Surrogate-model predictions

## Pd₂B (101) [Pnnm] deposited on BaS (100) [Fm3̄m]
ML-r2SCAN+rVV10 with HSE06 band edges results
remark: this method failed a lab check
ΦBn: 1.09 eV

## HgGa₄As₄Se (space group R3m), Si_Ga defect
ML-HSE06 results
remark: further charges may be stable
(+/0) defect level above the top of the valence band: 0.95 eV

## SbTeS glass (atomic ratio Sb:Te:S = 38:47:15)
ML-r2SCAN+rVV10 results
remark: a learned potential made the glass
tensile modulus: 20.4 GPa

## VIr₃/GaN (0001) contact
ML-r2SCAN results
specific interface energy γi: 1.91 J m-2

## Ga₈SiGeRh₁₀ (space group Cm)
ML-r2SCAN results
heat of formation: -0.65 eV per atom

## MgAl₂SiN₄ (space group I4̄2m), Ga_Si defect, at the allowed chemical potentials that minimize its formation energy
ML-r2SCAN with HSE06 band edges results
remark: further charges may be stable
midgap formation energy: 1.23 eV

## BaNi2As2 (space group I4/mmm), As and Ni on each other's sites, charge: 0
ML-r2SCAN results
energy required to interchange two atoms on nearby lattice sites: 2.90 eV

## NiSr2MgSi2O8 (space group P-3m1), (11-20) surface, from the bulk band edges
ML-r2SCAN results
ionization energy: 6.52 eV

## C₄H₆CoS₆ (space group P2₁2₁2₁)
ML-r2SCAN+U+rVV10 results
hole mass: 7.2 m₀

## CsReO4 (space group P-3)
ML-r2SCAN results
remark: without LO-TO splitting
top zone-centre optical mode: 993 1/cm

## amorphous Fe76Te24 oxide
ML-r2SCAN with HSE06's shift results
remark: a learned potential made the glass; this method failed a lab check
predicted Tauc bandgap Eg: 3.67 eV

## Ca-Nb-Ga compound CaNbGa₄ (space group P3̄1c)
ML-r2SCAN results
predicted band-gap energy: 0.00 eV

## SrGa2O4 (space group I-4)
ML-HSE06 results
electronic part of the relative permittivity (εel): 2.95

## lanthanum germanide LaGe₃ (space group Cmcm)
ML-r2SCAN+rVV10 results
G: 48.5 GPa

## NbW₃O₁₂(NO₂) (space group R3̄m)
ML-r2SCAN+U results
G: 78 GPa

## Hf5Sc2Zn15Co2 (space group P1)
ML-r2SCAN results
predicted band-gap energy: 0.00 eV

## ThGeP₃Ir₃Rh₃ (space group P6̄)
ML-PBEsol results
resistivity ρ at 300 K: 70 μΩ-cm

## Y-Pt compound YPt₇ (space group Fm3̄m)
ML-r2SCAN results
plasma frequency: 5.54 eV

## amorphous Fe92B8
ML-r2SCAN results
remark: a learned potential made the glass
material density: 7.52 g cm⁻³

## 2L-Y₂O₃
ML-r2SCAN+rVV10 results
remark: this method failed a lab check
work of adhesion (Wad): 0.360 J m-2

## amorphous B71La25Fe4 oxide
ML-r2SCAN+rVV10 results
remark: a learned potential made the glass
material density: 3.76 g cm⁻³

## indium aluminum antimonide InAlSb₂ (space group R3m), Sb_In defect
ML-r2SCAN+rVV10 with HSE06 band edges results
remark: further charges may be stable
(+/0) defect level above the top of the valence band: 0.68 eV

## AsS glass (atomic ratio As:S = 27:73)
ML-HSE06 results
remark: a learned potential made the glass
predicted band gap excluding tail states: 2.82 eV

## Na₂CaAl₂SiO₄(PO₄)₂ (space group I4₁/acd)
ML-r2SCAN results
bulk modulus B0: 146 GPa